Approximate values from a learned model for known or invented materials.

ML-r2SCAN+rVV10 predicts that the (001) surface of TaNbSi in Cmcm has an E$_{vac}$ − E$_{F}$ of 3.95 eV.

ML-r2SCAN predicts that a (110) slab of RhAl$_{3}$ in Fm$\bar{3}$m has an E$_{vac}$ − E$_{F}$ of 4.41 eV.

ML-r2SCAN predicts that the (100) surface of Ca5Pd3 in I4/mcm has an E$_{vac}$ − E$_{F}$ of 2.80 eV.

ML-r2SCAN gives the (001) surface of Mn2Tc4SiP in P4/mmm an E$_{vac}$ − E$_{F}$ of 4.65 eV.

ML-r2SCAN predicts that a (041) slab of Ca$_{3}$B$_{2}$Sn$_{3}$ in Cmcm has an E$_{vac}$ − E$_{F}$ of 3.25 eV.

ML-r2SCAN gives a (001) slab of ZnEr$_{2}$Ge$_{3}$ in Pnma an E$_{vac}$ − E$_{F}$ of 4.16 eV.

ML-r2SCAN predicts that a (110) slab of PdIrNb$_{14}$ in Cmmm has an E$_{vac}$ − E$_{F}$ of 3.90 eV.

ML-r2SCAN+rVV10 gives the (102) surface of AcCdSbS in Pmmn an E$_{vac}$ − E$_{F}$ of 3.82 eV.